P63/m Si3N4(0001) on Pnma Nd2S3(100) / ML-r2SCAN+rVV10 with HSE06 band edges (remark: 4f levels left out) / valence band offset (Si₃N₄ relative to Nd₂S₃): 0.25 eV
rhombohedral cesium cobalt selenide (CsCo₆Se₈) (R3̄), (011̄2) facet / ML-r²SCAN / workfunction: 4.75 eV
Ta3Te2Se4 (P-6m2) / ML-r2SCAN+rVV10 / modulus of rigidity: 25.0 GPa
triclinic Ni₃Cr₂O₈(SeO₃) (P1̄), (100) facet, from the bulk band edges / ML-HSE / VBM depth below vacuum: 7.91 eV
(Ag,Pb)Ox-inserted amorphous SiO₂/HfO₂ (inserted cations: 75% Ag, 25% Pb) / ML-r²SCAN (remark: a learned potential made the glass; this method failed a lab check; the HfO2 is largely crystalline) / ΔVt: -0.928 V
Na6Ir3Si46 (Pm-3) / ML-HSE / E_f: -0.06 eV per atom
triclinic iron scandium molybdenum oxide (FeSc₂MoO₆) (P1) / ML-r2SCAN+U and HSE06 / static k value: 18.5
amorphous Zr₀.₃₉Sr₀.₃₆Y₀.₁₄Al₀.₁₁Ox / ML-r²SCAN (remark: a learned potential made the glass) / low-frequency dielectric constant: 16.5
orthorhombic magnesium selenide (MgSe) (Cmc2₁) / ML-r2SCAN+rVV10, without spin-orbit coupling, averaged at 300 K, over all directions / ⟨mh*⟩: 1.44 m_e
orthorhombic silver aluminum titanium oxide (AgAlTi₂O₆) (Pnma) / ML-HSE / predicted band gap: 3.64 eV
GaN(0001) with a Ta₂B overlayer / ML-r2SCAN with HSE06 band edges (remark: this method failed a lab check) / barrier height ΦBn: 0.44 eV
amorphous Ti–Si–C (20 at.% Ti, 21 at.% Si and 59 at.% C, ρ = 3.048 g/cm³) / ML-r2SCAN+rVV10 (remark: a learned potential made the glass) / ΔEf: 0.19 eV per atom
rhombohedral Bi₆GeTe₁₀ (011̄2) surface (R3̄m), from the bulk band edges / ML-HSE / VBM depth below vacuum: 4.89 eV
Cu3WO6 (Pa-3) / ML-r²SCAN / hole effective mass: 12.0 m_e
monoclinic magnesium cesium tungsten fluoride (Mg₈Cs₇WF₄₀) (C2) / ML-r²SCAN / modulus of rigidity: 14.0 GPa
orthorhombic titanium platinum silicide (TiPtSi) (Pnma), Pt and Ti on each other's sites, charge: 0 / ML-r²SCAN / close anti-site pair energy: 2.84 eV
monoclinic Fr₂SnF₅·H₂O (P2₁/m) / ML-HSE / predicted band gap: 4.69 eV
monoclinic ZnSeO₄ (P2/c), zinc interstitial migration, ion charge: 2, path: the easiest / ML-r2SCAN on a learned potential's paths / diffusion energy barrier: 0.71 eV
orthorhombic Dy₈Si₃GePd₄O₂₄ (112) surface (Immm) / ML-r²SCAN / surface energy: 1.36 J/m2
PtTc on amorphous Al2O3 / ML-r²SCAN (remark: a learned potential made the glass) / work of separation W_sep without relaxation: 1.71 J/m2
rhombohedral bismuth titanium sulfide (BiTiS₂) (R3̄m) / ML-rev-vdW-DF2 / predicted band gap: 0.00 eV
orthorhombic CsPuTeO₆ (Imma) / ML-r²SCAN (remark: without LO-TO splitting) / maximum zone-center phonon frequency (no LO-TO splitting): 792 cm⁻¹
amorphous Si74Zn26 oxide / ML-r2SCAN+rVV10 (remark: a learned potential made the glass) / material density: 2.76 g/cm³
orthorhombic Y₃Ge₅(011) on antifluorite Mg₂Si(111) / ML-r2SCAN+rVV10 with HSE06 band edges (remark: this method failed a lab check) / barrier height ΦBn: 0.19 eV